Rough figures, taken from calculations and perturbed at random

Q: What does approximate HSE06 hybrid DFT give for Al on Si's site next to Ga on Si's site in alpha-quartz SiO2 [P3221] (remark: the host may rearrange around Al_Si–Ga_Si(+1))?
A: The binding energy (positive if they attract) (Al_Si(+1) + Ga_Si(0) → Al_Si–Ga_Si(+1)) is 0.85 eV.

Task: estimate the approximate HSE06 hybrid DFT result for the carbon-cadmium pair (C_{P}–Cd_{In}) in InP (remark: C_P–Cd_In can rearrange into a lower defect).
Answer: binding energy (positive if they attract) (Fermi level at mid-gap) -0.35 eV

Task: estimate the approximate HSE06 hybrid DFT result for the carbon-carbon pair (C_{S}–C_{S}) in 2H-MoS2 [No. 194].
Answer: binding energy (positive if they attract) (between neutral defects) 0.43 eV

Task: estimate the approximate HSE06 hybrid DFT result for the germanium-germanium pair (Ge_{C}–Ge_{C}) in diamond (C).
Answer: transition level above valence band (+1/0) 0.72 eV

Task: estimate the approximate HSE06 hybrid DFT result for an yttrium substitutional on zirconium in ZrSiO4 [No. 141].
Answer: transition level above valence band (0/-1) -0.08 eV

Q: What does approximate HSE06 hybrid DFT give for a tantalum substitutional on hafnium in ordered Hf0.5Zr0.5O2 [No. 7] (an ordered alloy) (remark: some electrons of Ta_Hf(-3) may be the host's own)?
A: The transition level above valence band (-1/-3) is 5.19 eV.

Q: What does approximate HSE06 hybrid DFT give for Zr_{i} migration in tetragonal SrTiO3 [No. 140] (charge state +4)?
A: The migration barrier (in all three dimensions) is 2.89 eV.

Q: What does approximate HSE06 hybrid DFT give for a vacancy of Si next to interstitial H in β-Si3N4 [P63/m] (remark: the host may rearrange around v_Si–H_i(+1); v_Si can rearrange into a lower defect)?
A: The binding energy (positive if they attract) (v_Si(0) + H_i(+1) → v_Si–H_i(+1)) is 1.53 eV.

Q: What does approximate r2SCAN meta-GGA give for In_{i} migration in θ-Al2O3 [No. 12] (charge state +1)?
A: The migration barrier (along [0 1 0]) is 1.01 eV.

Q: What does approximate r2SCAN meta-GGA give for Ti_{i} migration in bixbyite Y2O3 [No. 206] (charge state +2, unpaired electrons: 2)?
A: The migration barrier (in all three dimensions) is 1.78 eV.

Task: estimate the approximate HSE06 hybrid DFT result for C on As's site next to Si on Ga's site in CuAu-I ordered InGaAs2 [P-4m2] (an ordered alloy) (remark: C_As–Si_Ga(0) can rearrange into a lower defect).
Answer: binding energy (positive if they attract) (between neutral defects) 0.92 eV

Q: What does approximate HSE06 hybrid DFT give for La on Hf's site next to interstitial Cu in monoclinic HfO2 [P21/c]?
A: The binding energy (positive if they attract) (La_Hf(0) + Cu_i(+2) → La_Hf–Cu_i(+2)) is 1.03 eV.

Q: What does approximate HSE06 hybrid DFT give for the gallium-vacancy pair (Ga_{Al}–V_{N}) in AlN?
A: The binding energy (positive if they attract) (Ga_Al(0) + v_N(-2) → Ga_Al–v_N(-2)) is 0.98 eV.

Q: What does approximate HSE06 hybrid DFT give for the germanium-vacancy pair (Ge_{Ga}–V_{Ga}) in GaN?
A: The binding energy (positive if they attract) (Ge_Ga(+1) + v_Ga(0) → Ge_Ga–v_Ga(+1)) is 0.13 eV.

Task: estimate the approximate HSE06 hybrid DFT result for the gallium-magnesium pair (Ga_{Si}–Mg_{Si}) in 4H-SiC [No. 186].
Answer: transition level above valence band (-1/-2) 1.2 eV

Task: estimate the approximate r2SCAN meta-GGA result for Sb migration by the interstitial mechanism in CaF2 [Fm-3m] (fluorite-type, charge -1) (remark: The lowest form's or the saddle's largest moves, in the smaller cell and then in HSE06, add up to over 0.8 Å, so HSE06's value is less sure).
Answer: migration barrier (in all three dimensions) 0.54 eV

Task: estimate the approximate HSE06 hybrid DFT result for the vacancy-vacancy pair (V_{Be}–V_{O}) in wurtzite BeO.
Answer: binding energy (positive if they attract) (v_Be(-2) + v_O(+1) → v_Be–v_O(-1)) 2.34 eV

Task: estimate the approximate HSE06 hybrid DFT result for the carbon-germanium pair (C_{O}–Ge_{Zr}) in baddeleyite (ZrO2) (remark: some electrons of C_O–Ge_Zr(-4) may be the host's own).
Answer: binding energy (positive if they attract) (C_O(-2) + Ge_Zr(-2) → C_O–Ge_Zr(-4)) -0.57 eV

Task: estimate the approximate r2SCAN meta-GGA result for vacancy-assisted diffusion of substitutional tungsten on nickel sites in orthorhombic NiSi [No. 62].
Answer: migration barrier (along [0 1 0]) 1.72 eV

Task: estimate the approximate HSE06 hybrid DFT result for the aluminum-nitrogen pair (Al_{Si}–N_{O}) in zircon-type HfSiO4 (remark: Al_Si–N_O(+6) has rearranged away from the named sites; Al_Si–N_O(+6) may not be converged; N_O(+5) may not be converged; the host may rearrange around N_O(+5)).
Answer: binding energy (positive if they attract) (Al_Si(+1) + N_O(+5) → Al_Si–N_O(+6)) 4.52 eV

Q: What does approximate HSE06 hybrid DFT give for the tungsten-fluorine pair (W_{In}–F_{i}) in InGaZnO4 [No. 10] (an ordered alloy)?
A: The transition level above valence band (+2/+1) is 2.98 eV.

Q: What does approximate HSE06 hybrid DFT give for the silicon-tin pair (Si_{Ga}–Sn_{Ga}) in β-Ga2O3 [No. 12]?
A: The binding energy (positive if they attract) (Si_Ga(+1) + Sn_Ga(+1) → Si_Ga–Sn_Ga(+2)) is -0.65 eV.

Task: estimate the approximate r2SCAN meta-GGA result for Sn migration by the interstitial mechanism in Si [Fd-3m] (diamond-cubic, charge +2).
Answer: migration barrier (in all three dimensions) 1.5 eV

Q: What does approximate HSE06 hybrid DFT give for Mo on In's site next to interstitial F in bixbyite In2O3 [Ia-3] (remark: F_i can rearrange into a lower defect)?
A: The binding energy (positive if they attract) (Mo_In(+1) + F_i(-1) → Mo_In–F_i(0)) is 0.44 eV.